Output of a DFT surrogate for possibly hypothetical materials.

gallium tin antimonide GaSnSb (I4mm), Sn_Sb + Sb_Sn antisite pair, charge: 0 by ML-r²SCAN+rVV10 -> energy cost of swapping two nearby atoms 0.08 eV
tetragonal Nb3Si2 (100) on a hexagonal Ru (0001) substrate by ML-r²SCAN+rVV10 (remark: this method failed a lab check) -> work of interfacial separation 4.53 J/m^2